# Neural-network predictions for possibly hypothetical materials (not calculations)

Formula & Space group & Method & Remark & Result \\
\hline
amorphous yttrium zinc oxide (Y0.71Zn0.29O1.355) & - & ML-r2SCAN meta-GGA & a learned potential made the glass & static dielectric constant 17.5 \\
TaAgS3 & Pnma & ML-r2SCAN+rVV10 & - & mean lattice thermal conductivity with one isotope of each element at 300 K by the Boltzmann equation in r2SCAN 2.76 W/(m K) \\
AlSO4F & C2/c & ML-HSE06 hybrid DFT & - & electronic permittivity 2.34 \\
C6H6N4S2 & P2_1/c & ML-HSE06 hybrid DFT & - & predicted band gap 3.72 eV \\
ordered Mg0.25Cd0.75Te & P-43m & ML-r2SCAN+rVV10 & - & energy of formation -0.64 eV/atom \\
MgSrSbBr & P6_3mc & ML-HSE06 with spin-orbit coupling where it matters, averaged at 300 K, over all directions & - & mean hole mass in HSE06 0.73 mₑ \\
B8H6Cl2AgN2 & C2/m & ML-r2SCAN+rVV10 & - & mean electron mass 1.90 m_e \\
AlB3C3 & C2/m & ML-r2SCAN meta-GGA & - & static permittivity 11.6 \\